GdZn2GaO5 (Pm) was studied in ML-r²SCAN, where its effective mass (holes) equals 2.16 mₑ.
Within ML-r2SCAN+rVV10 with HSE06 band edges, I-42d AgAlS2(101) grown on Pnma LaYO3(100) is found to have a barrier height for holes going from AgAlS2 to LaYO3 of 1.55 eV.
Within an ML model of a dielectric-dependent hybrid + SOC, the β-Al1.25In0.5Ga0.25O3/β-Al0.5In0.25Ga1.25O3 heterojunction, strained to β-Al0.25Ga1.75O3 (010) (remark: this method failed a lab check) is found to have a barrier height for electrons going from β-Al1.25In0.5Ga0.25O3 to β-Al0.5In0.25Ga1.25O3 of -0.15 eV.
The (010) surface of Ag2CdSiS4 (Pmn21) was studied in ML-RPBE, where its RPBE Ead(CO) equals -0.15 eV.
Hf3TaMo2C2Se3 (P4mm) was studied in ML-r²SCAN, where its bulk modulus K equals 83 GPa.
An Al self-interstitial in MgAl2Te4 (Fd-3m) was studied in ML-r2SCAN with HSE06 band edges (remark: further charges may be stable), where its transition level ε(0/+1) measured from the VBM equals 1.59 eV.
Within ML-r²SCAN, a dilute V dopant in bcc Ta is found to have a solution enthalpy referenced to the pure solute element of 0.31 eV.
Within ML-r2SCAN+rVV10, amorphous Zr60Ti30La10 oxide (remark: a learned potential made the glass) is found to have an energy of formation from the elements of -3.59 eV per atom.
Within ML-r2SCAN with hybrid band edges, amorphous Sc0.5Mg0.5O0.91N0.23 on monolayer WSe2 (remark: a learned potential made the glass; this method failed a lab check) is found to have an electron tunneling barrier of 2.29 eV.
AmTe(110) surface (Fm-3m) was studied in ML-r²SCAN, where its WF equals 2.99 eV.
Pd vacancy migration in PdSnO3 (R-3) (ion charge: 2, path: the easiest) was studied in ML-HSE06 on a learned potential's paths, where its activation barrier for hopping equals 1.80 eV.
Sc6Al7Ga2Pt4 (P-1) was studied in ML-r²SCAN, where its bulk modulus K equals 117 GPa.
the P4_2/mnm RuO2(100)/I23 Bi12GeO20(100) interface was studied in ML-r2SCAN+rVV10 with HSE06 band edges (remark: this method failed a lab check), where its n-SBH equals 1.58 eV.
Cd in Co at 750 K was studied in ML-r²SCAN, where its intergranular segregation free energy equals -0.67 eV.
Fm-3m Cu(100) on Pnna SnWO4(010) was studied in ML-r2SCAN+rVV10 with HSE06 band edges (remark: this method failed a lab check), where its n-SBH equals 0.21 eV.
Within ML-r2SCAN+rVV10, Os(0001) on Ti2N(110) (anti-rutile structure) (remark: this method failed a lab check) is found to have a work of separation (WoS) of 4.22 J m⁻².
amorphous Ho0.7Si0.3O1.41N0.16 on GaAs was studied in ML-r2SCAN with hybrid band edges (remark: a learned potential made the glass; this method failed a lab check; 4f levels left out), where its electron tunneling barrier equals 2.25 eV.
Within an ML model of a dielectric-dependent hybrid + SOC, β-In0.25Ga1.75O3/β-Al0.25In0.25Ga1.5O3 on β-AlGaO3(010) (remark: this method failed a lab check) is found to have a barrier height for holes going from β-In0.25Ga1.75O3 to β-Al0.25In0.25Ga1.5O3 of -0.03 eV.
Ta2Si(101) covered by Au(111) was studied in ML-r2SCAN+rVV10 (remark: this method failed a lab check), where its work of separation (WoS) equals 3.32 J m⁻².
In(101) on Pd-ended PdCoO2(0001) (delafossite structure) was studied in ML-r2SCAN+rVV10 (remark: this method failed a lab check), where its work of separation (WoS) equals 3.70 J m⁻².
Within ML-r²SCAN, BaMgPF(100) surface (P4/nmm) (from the bulk band edges) is found to have an E_vac − E_VBM of 4.04 eV.
Within ML-r2SCAN+rVV10, PbTiO4 (I4_1/a) is found to have a conduction-band effective mass of 0.54 mₑ.
amorphous Sn61Si14Ga14In11 oxide was studied in ML-r2SCAN+rVV10 (remark: a learned potential made the glass), where its energy of formation from the elements equals -1.93 eV per atom.
Within ML-r2SCAN with HSE06's shift, Ba0.74Ta0.26O1.39 glass (remark: a learned potential made the glass; this method failed a lab check) is found to have an estimated Tauc optical gap of 4.62 eV.